# ML estimates for real and hypothetical materials

With ML-r²SCAN+rVV10, we obtain for GeTeS [C2/m] a localised surface plasmon Q factor (−ε<sub>1</sub>/ε<sub>2</sub>) for 633 nm light of 0.0. With ML-r²SCAN, we obtain for SrGa<sub>3</sub>Cu<sub>2</sub>P<sub>2</sub>PdPt [Amm2] a localised surface plasmon Q factor (−ε<sub>1</sub>/ε<sub>2</sub>) for 633 nm light of 0.1. Calculations on EuTa<sub>5</sub>Tc<sub>4</sub>W [P4/mmm] with ML-r²SCAN yield a localised surface plasmon Q factor (−ε<sub>1</sub>/ε<sub>2</sub>) for 633 nm light of 0.0. With ML-r²SCAN, we obtain for Sr<sub>2</sub>MgNi<sub>3</sub>Ga<sub>4</sub> [P-4m2] a localised surface plasmon Q factor (−ε<sub>1</sub>/ε<sub>2</sub>) for 633 nm light of 0.8. Calculations on Ca3MgAl4Zn4Si12 [P-6m2] with ML-r²SCAN yield a localised surface plasmon Q factor (−ε<sub>1</sub>/ε<sub>2</sub>) for 633 nm light of 0.0. Calculations on CaAl3In2 [Cmcm] with ML-r²SCAN yield a localised surface plasmon Q factor (−ε<sub>1</sub>/ε<sub>2</sub>) for 633 nm light of 0.8. With ML-r²SCAN, we obtain for ScHf<sub>2</sub>O<sub>3</sub> [P-3m1] a localised surface plasmon Q factor (−ε<sub>1</sub>/ε<sub>2</sub>) for 633 nm light of 0.6. Calculations on ZrTeSe [P3m1] with ML-r²SCAN+D4 yield a localised surface plasmon Q factor (−ε<sub>1</sub>/ε<sub>2</sub>) for 633 nm light of 0.3. Calculations on Pd<sub>4</sub>AuGa<sub>3</sub> [P4/mmm] with ML-r²SCAN yield a localised surface plasmon Q factor (−ε<sub>1</sub>/ε<sub>2</sub>) for 633 nm light of 0.6. With ML-r²SCAN, we obtain for Hf<sub>2</sub>V<sub>2</sub>Pd [I4/mmm] a localised surface plasmon Q factor (−ε<sub>1</sub>/ε<sub>2</sub>) for 633 nm light of 0.1. With ML-r²SCAN, we obtain for Sc<sub>3</sub>ZnAg<sub>4</sub>Sn<sub>4</sub>Bi<sub>3</sub> [R3m] a localised surface plasmon Q factor (−ε<sub>1</sub>/ε<sub>2</sub>) for 633 nm light of 0.0. Calculations on Rh<sub>2</sub>Ir [Immm] with ML-r²SCAN yield a localised surface plasmon Q factor (−ε<sub>1</sub>/ε<sub>2</sub>) for 633 nm light of 1.0. With ML-r²SCAN, we obtain for Y<sub>8</sub>Zr<sub>7</sub>ScSi<sub>8</sub> [Pmmn] a localised surface plasmon Q factor (−ε<sub>1</sub>/ε<sub>2</sub>) for 633 nm light of 0.0. With ML-r²SCAN, we obtain for ZnAu<sub>4</sub>Sb [Cmmm] a localised surface plasmon Q factor (−ε<sub>1</sub>/ε<sub>2</sub>) for 633 nm light of 0.7. Calculations on BaSr2CaRh [P4/mmm] with ML-r²SCAN yield a localised surface plasmon Q factor (−ε<sub>1</sub>/ε<sub>2</sub>) for 633 nm light of 0.2. With ML-r²SCAN, we obtain for TeCaNi<sub>3</sub>Ge<sub>2</sub> [Pmma] a localised surface plasmon Q factor (−ε<sub>1</sub>/ε<sub>2</sub>) for 633 nm light of 0.2. With ML-r²SCAN, we obtain for TbRh2Ga2 [I4/mmm] a localised surface plasmon Q factor (−ε<sub>1</sub>/ε<sub>2</sub>) for 633 nm light of 0.1. With ML-r²SCAN, we obtain for Ca<sub>2</sub>Mg<sub>3</sub>Au<sub>2</sub>In [Cm] a localised surface plasmon Q factor (−ε<sub>1</sub>/ε<sub>2</sub>) for 633 nm light of 0.4. With ML-r²SCAN, we obtain for Mg<sub>14</sub>NiCu [Amm2] a localised surface plasmon Q factor (−ε<sub>1</sub>/ε<sub>2</sub>) for 633 nm light of 1.7. Calculations on Ni3Pd [Pm-3m] with ML-r²SCAN yield a localised surface plasmon Q factor (−ε<sub>1</sub>/ε<sub>2</sub>) for 633 nm light of 0.8. With ML-r²SCAN, we obtain for SrNi<sub>2</sub>Zn<sub>4</sub>Al [P3m1] a localised surface plasmon Q factor (−ε<sub>1</sub>/ε<sub>2</sub>) for 633 nm light of 0.5. With ML-r²SCAN, we obtain for Ba<sub>7</sub>CaAl<sub>3</sub>Zn<sub>21</sub>Hg<sub>4</sub> [P4<sub>2</sub>/m] a localised surface plasmon Q factor (−ε<sub>1</sub>/ε<sub>2</sub>) for 633 nm light of 0.3. With ML-r²SCAN, we obtain for MoCo<sub>4</sub>Pt<sub>4</sub> [P1] a localised surface plasmon Q factor (−ε<sub>1</sub>/ε<sub>2</sub>) for 633 nm light of 0.2. With ML-r²SCAN, we obtain for CaAlPt [Imma] a localised surface plasmon Q factor (−ε<sub>1</sub>/ε<sub>2</sub>) for 633 nm light of 0.7. Calculations on ZrRuP<sub>2</sub> [Cmc2<sub>1</sub>] with ML-r²SCAN+rVV10 yield a localised surface plasmon Q factor (−ε<sub>1</sub>/ε<sub>2</sub>) for 633 nm light of 0.0. Calculations on Zr<sub>2</sub>Co<sub>2</sub>In [P4/mbm] with ML-r²SCAN yield a localised surface plasmon Q factor (−ε<sub>1</sub>/ε<sub>2</sub>) for 633 nm light of 0.0. With ML-r²SCAN, we obtain for YAg3Zn8 [P3m1] a localised surface plasmon Q factor (−ε<sub>1</sub>/ε<sub>2</sub>) for 633 nm light of 0.4. With ML-r²SCAN, we obtain for Y<sub>2</sub>Au<sub>7</sub>In<sub>12</sub> [P-6] a localised surface plasmon Q factor (−ε<sub>1</sub>/ε<sub>2</sub>) for 633 nm light of 0.6. Calculations on Ca<sub>2</sub>Mg<sub>5</sub>Ru [Cmcm] with ML-r²SCAN yield a localised surface plasmon Q factor (−ε<sub>1</sub>/ε<sub>2</sub>) for 633 nm light of 0.8. Calculations on Sr<sub>2</sub>Ir<sub>4</sub>ZnSb<sub>3</sub> [P-4m2] with ML-r²SCAN yield a localised surface plasmon Q factor (−ε<sub>1</sub>/ε<sub>2</sub>) for 633 nm light of 0.1. Calculations on Mn8In2Bi [P4/mmm] with ML-r²SCAN yield a localised surface plasmon Q factor (−ε<sub>1</sub>/ε<sub>2</sub>) for 633 nm light of 0.2. Calculations on La<sub>3</sub>Zn<sub>4</sub>Mg<sub>2</sub> [C2/m] with ML-r²SCAN yield a localised surface plasmon Q factor (−ε<sub>1</sub>/ε<sub>2</sub>) for 633 nm light of 0.4.